Machine-learning estimates, not calculations

Cd(0001)/NiSi(210) (MnP type) interface by ML-r2SCAN+rVV10 (remark: this method has passed no lab check, and failed one on pairs that react) → work of separation 1.8 J/m²
rhombohedral Cs2O(0001)/cubic GaN(111)A stack by ML-r2SCAN+rVV10 → work of separation 0.7 J/m²